Output of a DFT surrogate for materials that may not exist (not first-principles results).

ML-r²SCAN+rVV10 with HSE06 band edges gives Te on the Ti site in TiGeTe₆ in C2/m, no. 12 (growth conditions giving the lowest defect formation energy) (remark: further charges may be stable) a ΔHf (EF = E_VBM + Eg/2) of 1.10 eV.
ML-r²SCAN+rVV10 with HSE06 band edges gives a Se vacancy in Cd₂TeSe in I4̄2d, no. 122 (growth conditions giving the lowest defect formation energy) (remark: further charges may be stable) a ΔHf (EF = E_VBM + Eg/2) of 1.33 eV.
ML-r²SCAN+rVV10 with HSE06 band edges gives a N vacancy in C₄H₆N₆O₅ in P2₁, no. 4 (growth conditions giving the lowest defect formation energy) (remark: further charges may be stable) a ΔHf (EF = E_VBM + Eg/2) of 1.27 eV.
ML-r²SCAN+rVV10 with HSE06 band edges predicts that Co on Cd's site in Cd2SeS in P-4m2 (in the growth that favours it most) (remark: further charges may be stable) has a ΔHf (EF = E_VBM + Eg/2) of 0.27 eV.
ML-r²SCAN+rVV10 with HSE06 band edges gives N at the Se position in K₂GeSe₃ in P1̄, no. 2 (growth conditions giving the lowest defect formation energy) (remark: further charges may be stable) a ΔHf (EF = E_VBM + Eg/2) of 2.70 eV.
ML-r²SCAN+rVV10 with HSE06 band edges gives Sr on K's site in K2AgSb in Cmcm (in the growth that favours it most) (remark: further charges may be stable) a ΔHf (EF = E_VBM + Eg/2) of 0.37 eV.
an ML model of the study of a defect (r²SCAN, against HSE06's band edges) predicts that the H interstitial in Mg₃CdFe₈O₁₆ in P2, no. 3 (remark: further charges may be stable) has an E_form (mid-gap Fermi level, growth conditions favoring the defect) of 0.50 eV.
ML-r²SCAN with HSE06 band edges gives the H interstitial in SrCaSi in Pnma, no. 62 (growth conditions giving the lowest defect formation energy) (remark: further charges may be stable) a ΔHf (EF = E_VBM + Eg/2) of 0.55 eV.